## MgGa2SiO6 [Aem2, No. 39], (110) facet, from the bulk band edges
ML-r²SCAN results
ionisation energy: 8.1 eV

## Fe3OF5 [Pmn2_1, No. 31], (111) facet, from the bulk band edges
ML-HSE06 results
ionisation energy: 5.9 eV

## K2W2O7 [Cmce, No. 64], (111) facet, from the bulk band edges
ML-r²SCAN results
ionisation energy: 6.8 eV

## Li3BiTe3 [R-3, No. 148], (3-1-21) facet, from the bulk band edges
ML-HSE06 results
ionisation energy: 5.3 eV

## BaAgCoF6 [P1, No. 1], (110) facet, from the bulk band edges
ML-HSE06 results
ionisation energy: 7.4 eV

## BaTb2Be7In14Si7O46 [Cm, No. 8], (001) facet, from the bulk band edges
ML-r²SCAN results
remark: 4f levels left out
ionisation energy: 6.7 eV

## ScCuO2 [P6_3/mmc, No. 194], (20-21) facet, from the bulk band edges
ML-r²SCAN results
ionisation energy: 4.8 eV

## ordered HgSn0.5Si0.5P2 [I-4, No. 82], (211) facet, from the bulk band edges
ML-r²SCAN results
ionisation energy: 5.3 eV

## BaHfGeO5 [C2/c, No. 15], (100) facet, from the bulk band edges
ML-r²SCAN results
ionisation energy: 6.5 eV

## KCu3S2 [Fd-3m], (100) surface, from the bulk band edges
ML-r²SCAN+rVV10 results
ionisation energy: 4.0 eV

## SrMnWO6 [P-31c], (10-12) surface, from the bulk band edges
ML-HSE06 results
ionisation energy: 8.1 eV

## Na2PdSeS [Cmc2_1, No. 36], (100) facet, from the bulk band edges
ML-r²SCAN results
ionisation energy: 4.5 eV

## TlIn3GaAgSe6 [I-42d, No. 122], (110) facet, from the bulk band edges
ML-r²SCAN results
ionisation energy: 5.2 eV

## Ba3Sc2O6 [I4/mmm], (114) surface, from the bulk band edges
ML-HSE06 results
ionisation energy: 4.3 eV

## C12H10Cl3N2Sn [P-1, No. 2], (001) facet, from the bulk band edges
ML-r²SCAN+rVV10 results
ionisation energy: 6.1 eV

## Er(SO3)P [Pnma], (101) surface, from the bulk band edges
ML-r²SCAN results
remark: 4f levels left out
ionisation energy: 7.2 eV